Learned estimates of DFT results for real and hypothetical materials

V (110)–Na₂O (111) interface by ML-r²SCAN+rVV10 (remark: this method failed a lab check) -> work of separation 0.59 J/m2
BiSb₃O₉ (Cmcm) by ML-HSE -> high-frequency relative permittivity 4.24
Rb2Ni(SeO4)2·6H2O (P21/c) by ML-r²SCAN+U -> formation energy from the elements -1.22 eV atom⁻¹
C₂₃H₁₅YS (P1̄) by ML-r²SCAN+rVV10 -> hole effective mass 6.4 m₀
AuYCaS₃ (Cmcm) by ML-r²SCAN (remark: without LO-TO splitting) -> highest phonon wavenumber at q = 0 (without LO–TO splitting) 306 cm⁻¹
junction between InₓAl₁₋ₓP (x = 0.125) and Zn₀.₆₂₅Cd₀.₃₇₅S₀.₅Se₀.₅, strained to GaAs (001) by ML-HSE06 + SOC (remark: this method failed a lab check) -> conduction-band edge of the second layer above that of the first layer -0.13 eV
non-crystalline As₀.₀₄Se₀.₈₁S₀.₁₅ by ML-r²SCAN with HSE06's shift (remark: a learned potential made the glass; this method failed a lab check) -> estimated Tauc gap energy ET 1.55 eV
non-crystalline Ti₀.₂₉C₀.₂₄N₀.₁₉H₀.₂₈ (density 2.138 g/cm³) by ML-r²SCAN (remark: a learned potential made the glass) -> ε(0) 15.6